Q: What does ML-HSE06+SOC give for the junction between Ga₀.₆₈₇₅Al₀.₃₁₂₅As and Ge₀.₉₃₇₅Si₀.₀₆₂₅, strained to GaAs (001) (remark: this method failed a lab check)?
A: The hole barrier from the first layer into the second is -0.7 eV.

Q: What does ML-HSE06+SOC give for the junction between Ga₀.₈₇₅Al₀.₁₂₅Sb and In₀.₈₇₅Ga₀.₁₂₅As₀.₈₁₂₅Sb₀.₁₈₇₅, strained to InAs (001) (remark: this method failed a lab check)?
A: The hole barrier from the first layer into the second is 0.4 eV.

Task: estimate the ML-HSE06+SOC result for the junction between GaAs and MgTe₀.₁₂₅S₀.₈₇₅, strained to InP (001) (remark: this method failed a lab check).
Answer: hole barrier from the first layer into the second 1.6 eV

Q: What does ML-HSE06+SOC give for the junction between In₀.₉₃₇₅Al₀.₀₆₂₅As₀.₈₇₅Sb₀.₁₂₅ and Ga₀.₃₁₂₅Al₀.₆₈₇₅Sb, strained to GaAs₀.₁₈₇₅Sb₀.₈₁₂₅ (001) (remark: this method failed a lab check)?
A: The hole barrier from the first layer into the second is -0.3 eV.